monoclinic Nb3GdO9 (C2/m), T = 300 K; ML-DFT (r2SCAN); constant-volume heat capacity 2.5 MJ/(m³ K)
triclinic C17H16N2O4 (P-1); ML-r2SCAN+rVV10 shifted to the HSE06 gap; RI at 589 nm 1.9